{"compound": "LuRhIClO2", "space_group": "P2_13", "method": "ML-DFT-r2SCAN", "minimum lattice thermal conductivity [W/(m K)]": 0.62}
{"compound": "Ca2Ti3ZnGa4", "space_group": "P-4m2", "method": "ML-DFT-r2SCAN", "remark": "probably metallic, and in good metals electrons carry most of the heat", "minimum lattice thermal conductivity [W/(m K)]": 0.83}
{"compound": "Sr3GaO2", "space_group": "I4mm", "method": "ML-DFT-r2SCAN", "remark": "probably metallic, and in good metals electrons carry most of the heat", "minimum lattice thermal conductivity [W/(m K)]": 0.69}
{"compound": "Ba2YNbO6", "space_group": "Fm-3m", "method": "ML-DFT-r2SCAN", "minimum lattice thermal conductivity [W/(m K)]": 1.3}
{"compound": "CaCoGa4", "space_group": "Pmma", "method": "ML-DFT-r2SCAN", "remark": "probably metallic, and in good metals electrons carry most of the heat", "minimum lattice thermal conductivity [W/(m K)]": 0.9}
{"compound": "VCr4Al", "space_group": "P4/mmm", "method": "ML-DFT-r2SCAN", "remark": "probably metallic, and in good metals electrons carry most of the heat", "minimum lattice thermal conductivity [W/(m K)]": 1.5}
{"compound": "BaCaMg2Ge2", "space_group": "P-3m1", "method": "ML-DFT-r2SCAN", "remark": "probably metallic, and in good metals electrons carry most of the heat", "minimum lattice thermal conductivity [W/(m K)]": 0.64}
{"compound": "Mg6Cu2Zn", "space_group": "Immm", "method": "ML-DFT-r2SCAN", "remark": "probably metallic, and in good metals electrons carry most of the heat", "minimum lattice thermal conductivity [W/(m K)]": 0.8}
{"compound": "Y3NaN2", "space_group": "P6_3/mmc", "method": "ML-DFT-r2SCAN", "remark": "probably metallic, and in good metals electrons carry most of the heat", "minimum lattice thermal conductivity [W/(m K)]": 0.71}
{"compound": "C16H21BrO", "space_group": "P2_1", "method": "ML-r2SCAN+rVV10", "minimum lattice thermal conductivity [W/(m K)]": 0.9}
{"compound": "Cr6CoCu12P5", "space_group": "Pmmm", "method": "ML-DFT-r2SCAN", "remark": "probably metallic, and in good metals electrons carry most of the heat", "minimum lattice thermal conductivity [W/(m K)]": 1.2}
{"compound": "ScZr4Zn", "space_group": "P4/mmm", "method": "ML-DFT-r2SCAN", "remark": "probably metallic, and in good metals electrons carry most of the heat", "minimum lattice thermal conductivity [W/(m K)]": 0.68}
{"compound": "La24Ti3Zn6Si4Sn3", "space_group": "F-43m", "method": "ML-DFT-r2SCAN", "remark": "probably metallic, and in good metals electrons carry most of the heat", "minimum lattice thermal conductivity [W/(m K)]": 0.42}
{"compound": "Sm6PdV5", "space_group": "Cmmm", "method": "ML-DFT-r2SCAN", "remark": "probably metallic, and in good metals electrons carry most of the heat", "minimum lattice thermal conductivity [W/(m K)]": 0.49}
{"compound": "C3H10N9NaO5", "space_group": "Pc", "method": "ML-r2SCAN+rVV10", "minimum lattice thermal conductivity [W/(m K)]": 1.2}
{"compound": "Al2Ge2O7", "space_group": "P21/c", "method": "ML-DFT-r2SCAN", "minimum lattice thermal conductivity [W/(m K)]": 1.7}
{"compound": "BaCoN", "space_group": "P6_3/mmc", "method": "ML-DFT-r2SCAN", "remark": "probably metallic, and in good metals electrons carry most of the heat", "minimum lattice thermal conductivity [W/(m K)]": 0.74}
{"compound": "Y15Zr5Si15P4Rh5", "space_group": "P3m1", "method": "ML-r2SCAN+rVV10", "remark": "probably metallic, and in good metals electrons carry most of the heat", "minimum lattice thermal conductivity [W/(m K)]": 1.0}
{"compound": "Sr2Fe3Ru", "space_group": "R-3m", "method": "ML-DFT-r2SCAN", "remark": "probably metallic, and in good metals electrons carry most of the heat", "minimum lattice thermal conductivity [W/(m K)]": 0.63}
{"compound": "TaMn", "space_group": "P4/mmm", "method": "ML-DFT-r2SCAN", "remark": "probably metallic, and in good metals electrons carry most of the heat", "minimum lattice thermal conductivity [W/(m K)]": 1.1}
{"compound": "HfSiCoSn", "space_group": "F-43m", "method": "ML-DFT-r2SCAN", "remark": "probably metallic, and in good metals electrons carry most of the heat", "minimum lattice thermal conductivity [W/(m K)]": 0.81}
{"compound": "Ti2AuRuSb2", "space_group": "I-42d", "method": "ML-DFT-r2SCAN", "minimum lattice thermal conductivity [W/(m K)]": 0.69}
{"compound": "CaLa4Pt4", "space_group": "I4/m", "method": "ML-DFT-r2SCAN", "remark": "probably metallic, and in good metals electrons carry most of the heat", "minimum lattice thermal conductivity [W/(m K)]": 0.36}
{"compound": "Cu3SeS", "space_group": "Ama2", "method": "ML-r2SCAN+rVV10", "remark": "probably metallic, and in good metals electrons carry most of the heat", "minimum lattice thermal conductivity [W/(m K)]": 0.65}